Estimates, from a fitted model

Columns: ML-estimated energy gap [eV]; ML-estimated formation enthalpy [eV per atom]; ML-estimated mean atomic volume [Å³]; ML-estimated Debye temperature θ_D [kelvin]; ML-estimated high-frequency dielectric constant
Cu1.728Cr0.192O0.9N0.18 | 1.7 -0.67 12.33 278 7.3
CaNiO2 | 2.7 -2.2 11.53 529 4.5
Cd0.06Ga0.94Sb0.8Te0.2 | 0.8 -0.25 28.7 248 13
ZrNI0.8Cl0.2 | 2.1 -1.7 21.7 240 6.1
Rb0.6Cs0.4BiSe2 | 0.9 -0.77 33.1 168 9
Lu0.4Tb0.6VO4 | 3.6 -3.2 13.34 409 4.0
MnC1.8Zr0.2S2N2 | 3.8 -0.18 18.89 253 4.1
Cu2EuO4Si (#152) | 2.3 -2.3 12.85 354 4.2
Co0.9Ni0.1Br2 | 3.4 -0.72 25.4 151 4.1
Zn0.96Mn0.04F2 | 7.6 -2.7 11.65 413 2.2
Si3Ca3Zn2H2O12 | 5.8 -2.8 11.45 502 2.8
TmKTe2 | 2.4 -1.6 34.4 186 6.0
BaO8SV2 | 1.9 -2.5 13.32 363 3.5
AgAlGeSe4 | 2.2 -0.57 24.6 215 6.8
RuS0.7448Se1.2152 (#205) | 1.1 -0.61 16.27 436 14
EuPRbS3Se | 2.2 -1.4 27.8 190 4.3